## non-crystalline Al-Ga-P-O (cation ratio Al:Ga:P = 36:36:28)
ML-r²SCAN+rVV10 results
remark: a learned potential made the glass
gravimetric density: 3.43 g/cm³

## triclinic C₁₆H₁₁ClN₂O₄ (P1̄)
ML-r²SCAN+rVV10 results
hole effective mass mh*: 9.1 mₑ